Surrogate-model predictions

Task: estimate the estimated r2SCAN+rVV10 result for Pm-3m FeCo(110) on Pnma SnS(100) (remark: this method failed a lab check: work of separation).
Answer: interfacial work of separation 1.69 J m-2

Task: estimate the estimated r2SCAN+rVV10 result for holmium arsenide (100) (Fm3̄m) with a palladium ditelluride (0001) (P3̄m1) overlayer.
Answer: interfacial work of separation 0.76 J m-2

Q: What does estimated r2SCAN+rVV10 give for Sr₃P₂O₈(0001) (R3̄m) with a SrZn₂P₂(0001) (P3̄m1) overlayer?
A: The interfacial work of separation is 0.53 J m-2.

Q: What does estimated r2SCAN+rVV10 give for indium nitride (101̄0) (P6₃mc) with a HfSiS(001) (P4/nmm) overlayer (remark: this method failed a lab check: work of separation)?
A: The interfacial work of separation is 0.73 J m-2.

Q: What does estimated r2SCAN+rVV10 give for P63/m Nb3S4(11-20) on Pnnm CaBr2(100) (remark: this method failed a lab check: work of separation)?
A: The interfacial work of separation is 0.57 J m-2.

Q: What does estimated r2SCAN+rVV10 give for YIr₂(111) (Fd3̄m) with a SrMg(111) (Pm3̄m) overlayer?
A: The interfacial work of separation is 2.94 J m-2.

Q: What does estimated r2SCAN+rVV10 give for barium zirconate (110) (Pm3̄m) with a TmAu(100) (Pm3̄m) overlayer (remark: this method failed a lab check: work of separation)?
A: The interfacial work of separation is 1.87 J m-2.

Q: What does estimated r2SCAN+rVV10 give for PtAl(110) (P2₁3) with a SrTl(110) (Pm3̄m) overlayer?
A: The interfacial work of separation is 2.29 J m-2.

Q: What does estimated r2SCAN+rVV10 give for I4/mmm WSi2(001) on P-3m1 HfS2(0001) (remark: this method failed a lab check: work of separation)?
A: The interfacial work of separation is 0.76 J m-2.

Task: estimate the estimated r2SCAN+rVV10 result for IrGe(001) (Pnma) with a TiRu(100) (Pm3̄m) overlayer.
Answer: interfacial work of separation 4.45 J m-2

Task: estimate the estimated r2SCAN+rVV10 result for tantalum(100) (Im3̄m) with a pentatitanium trisilicide (101̄0) (P6₃/mcm) overlayer.
Answer: interfacial work of separation 4.21 J m-2

Q: What does estimated r2SCAN+rVV10 give for silver aluminum sulfide (101) (I4̄2d) with a HoTl(110) (Pm3̄m) overlayer (remark: this method failed a lab check: work of separation)?
A: The interfacial work of separation is 1.65 J m-2.

Q: What does estimated r2SCAN+rVV10 give for Pm-3m TiIr3(100) on Fm-3m BaO(100) (remark: this method failed a lab check: work of separation)?
A: The interfacial work of separation is 2.07 J m-2.

Q: What does estimated r2SCAN+rVV10 give for Fm-3m ScB12(111) on P63/mmc GaS(0001) (remark: this method failed a lab check: work of separation)?
A: The interfacial work of separation is 0.31 J m-2.

Q: What does estimated r2SCAN+rVV10 give for copper(II) sulfide (0001) (P6₃/mmc) with a niobium monoboride (001) (Cmcm) overlayer?
A: The interfacial work of separation is 2.86 J m-2.

Task: estimate the estimated r2SCAN+rVV10 result for CaPtO₃(011) (Cmcm) with a molybdenum disilicide (001) (I4/mmm) overlayer (remark: this method failed a lab check: work of separation).
Answer: interfacial work of separation 4.22 J m-2

Q: What does estimated r2SCAN+rVV10 give for zinc tin arsenide (110) (I4̄2d) with an YbPd(110) (Pm3̄m) overlayer (remark: this method failed a lab check: work of separation)?
A: The interfacial work of separation is 1.88 J m-2.

Q: What does estimated r2SCAN+rVV10 give for Pd₃Te₂(110) (Cmcm) with a bismuth(0001) (R3̄m) overlayer?
A: The interfacial work of separation is 0.85 J m-2.

Task: estimate the estimated r2SCAN+rVV10 result for niobium(110) (Im3̄m) with a Pt₂Ge(101̄0) (P6̄2m) overlayer.
Answer: interfacial work of separation 4.58 J m-2

Task: estimate the estimated r2SCAN+rVV10 result for hafnium silicate (100) (I4₁/amd) with a Ti₃B₄(001) (Immm) overlayer (remark: this method failed a lab check: work of separation).
Answer: interfacial work of separation 1.5 J m-2

Task: estimate the estimated r2SCAN+rVV10 result for sodium bromide (100) (Fm3̄m) with an yttrium disilicide (001) (I4₁/amd) overlayer (remark: this method failed a lab check: work of separation).
Answer: interfacial work of separation 0.3 J m-2

Q: What does estimated r2SCAN+rVV10 give for zinc silicon nitride (100) (Pna2₁) with a Cu₃AsS₄(010) (Pmn2₁) overlayer?
A: The interfacial work of separation is 1.23 J m-2.

Q: What does estimated r2SCAN+rVV10 give for indium antimonide (111)A (F4̄3m) with a Ta₃AlC₂(0001) (P6₃/mmc) overlayer (remark: this method failed a lab check: work of separation)?
A: The interfacial work of separation is 2.9 J m-2.

Q: What does estimated r2SCAN+rVV10 give for strontium metaantimonate (101̄2) (P3̄1m) with a tin monoxide (001) (P4/nmm) overlayer?
A: The interfacial work of separation is 0.69 J m-2.

Q: What does estimated r2SCAN+rVV10 give for indium monoselenide (0001) (R3m) with an Y₂BiO₂(101) (I4/mmm) overlayer (remark: this method failed a lab check: work of separation)?
A: The interfacial work of separation is 0.56 J m-2.

Q: What does estimated r2SCAN+rVV10 give for titanium digermanide (111) (Fddd) with a cobalt(0001) (P6₃/mmc) overlayer?
A: The interfacial work of separation is 2.9 J m-2.

Task: estimate the estimated r2SCAN+rVV10 result for NbRu(110) (P4/mmm) with a dizirconium silicide (101) (I4/mcm) overlayer.
Answer: interfacial work of separation 4.45 J m-2

Task: estimate the estimated r2SCAN+rVV10 result for ZrMo₂(100) (Fd3̄m) with a lanthanum(0001) (P6₃/mmc) overlayer.
Answer: interfacial work of separation 3.05 J m-2

Task: estimate the estimated r2SCAN+rVV10 result for YRh₂(110) (Fd3̄m) with a NdZn(110) (Pm3̄m) overlayer.
Answer: interfacial work of separation 3.33 J m-2

Task: estimate the estimated r2SCAN+rVV10 result for rhenium(101̄0) (P6₃/mmc) with an AuSn(101̄0) (P6₃/mmc) overlayer.
Answer: interfacial work of separation 2.67 J m-2

Task: estimate the estimated r2SCAN+rVV10 result for P63/mmc Ti2GaC(0001) on P6322 BaAl2O4(10-10) (remark: this method failed a lab check: work of separation).
Answer: interfacial work of separation 2.43 J m-2

Q: What does estimated r2SCAN+rVV10 give for the hafnium oxide (001) (baddeleyite type)/CuZn(110) interface (remark: this method failed a lab check: a work of adhesion's change between two substrates)?
A: The interfacial work of separation is 0.93 J m-2.